trigonal RaScIO6 (P312) was studied in ML-r²SCAN, where its hole mass equals 4.4 m_e. hexagonal Ti3Sn2RuS6O6 (P63/mmc) was studied in an ML model of a calculation of effective masses (r2SCAN on HSE06's structure, without spin-orbit coupling), where its average effective mass of holes equals 1.61 m_e. Within ML-r²SCAN, monoclinic RaLaCoRuO6 (Cm) is found to have a hole mass of 4.8 m_e. Within ML-r2SCAN+rVV10, tetragonal CaAl2Se4 (I-4) is found to have a hole mass of 1.86 m_e. Within ML-r2SCAN+rVV10, tetragonal K2SrCdSb2 (P-4m2) is found to have a hole mass of 0.89 m_e. orthorhombic AgSbS (Pnma) was studied in ML-HSE06 + SOC, where its hole mass equals 0.310 m_e. rhombohedral TlZnAlO4 (R3m) was studied in ML-r²SCAN, where its hole mass equals 2.25 m_e. Within ML-r2SCAN+rVV10, triclinic Se19H11Br2NO (P-1) is found to have a hole mass of 4.0 m_e. Within ML-r²SCAN, monoclinic Ge2As2S6 (P21/c) is found to have a hole mass of 1.41 m_e. orthorhombic Cu4Zr3TiO12 (Fdd2) was studied in ML-r²SCAN, where its hole mass equals 6.7 m_e. Within ML-HSE06 with spin-orbit coupling where it matters, averaged at 300 K, over all directions, monoclinic Ca2UO5 (P21/c) is found to have an avg. m_h* at the HSE06 level of 4.2 m_e. cubic Sr4B6O13 (I-43m) was studied in an ML model of a calculation of effective masses (r2SCAN on HSE06's structure, without spin-orbit coupling), where its average effective mass of holes equals 8.3 m_e. Within ML-r2SCAN+rVV10, rhombohedral Sc7AlI12 (R-3) is found to have a hole mass of 3.6 m_e. Zr3Mn8SiSn4O24 (Pm) was studied in ML-r2SCAN+U, where its hole mass equals 8.0 m_e. Within ML-r2SCAN+rVV10, monoclinic LiTlCl4 (C2/m) is found to have a hole mass of 2.29 m_e. AlSb3O6 (P21) was studied in ML-r²SCAN, where its hole mass equals 2.70 m_e.